Estimates for ideal, clean interfaces

Formula; Functional; Remark; Work of separation [J/m²]
P4/nmm LaSF(101) on P4/nmm BiOBr(001); ML-estimated r²SCAN+rVV10; -; 0.45
protactinium nitride (111) on NaRhO₂(101̄4); ML-estimated r²SCAN+rVV10; this method failed a lab check: work of separation; 5.68
holmium(101̄1) on niobium(100); ML-estimated r²SCAN+rVV10; -; 3.19
iridium triarsenide (110) on Ba₂BiSbO₆(112̄0); ML-estimated r²SCAN+rVV10; -; 0.93
iridium triarsenide (100) on silicon(100); ML-estimated r²SCAN+rVV10; -; 2.01
P6/mmm YSi2(10-11) on P42/ncm AuBr(001); ML-estimated r²SCAN+rVV10; this method failed a lab check: work of separation; 0.32
vanadium aluminum carbide (0001) on samarium oxysulfide (0001); ML-estimated r²SCAN+rVV10; this method failed a lab check: work of separation; 2.5
Pm-3m NiAl(110) on F-43m ZnSe(110); ML-estimated r²SCAN+rVV10; this method failed a lab check: work of separation; 0.93
Fm-3m ScS(100) on Cmce Ga(001); ML-estimated r²SCAN+rVV10; -; 1.13
trinickel diselenide (101̄1) on germanium(110); ML-estimated r²SCAN+rVV10; this method failed a lab check: work of separation; 1.17
iron platinum (001) on Cu₃VS₄(100); ML-estimated r²SCAN+rVV10; this method failed a lab check: work of separation; 2.55
Pd₇Se₄(110) on Ti₂AlC(0001); ML-estimated r²SCAN+rVV10; -; 4.24
P-3m1 Sc2C(01-11) on I4/m Ga2Te5(101); ML-estimated r²SCAN+rVV10; this method failed a lab check: work of separation; 1.9
MgSe₂(110) on cubic carbon(110); ML-estimated r²SCAN+rVV10; -; 1.88
FeAl₃Si₂(100) on CsCuO(110); ML-estimated r²SCAN+rVV10; this method failed a lab check: work of separation; 0.45
P6/mmm SrAg5(0001) on P-4m2 AlGaAs2(100) [zincblende (110)]; ML-estimated r²SCAN+rVV10; this method failed a lab check: work of separation; 1.33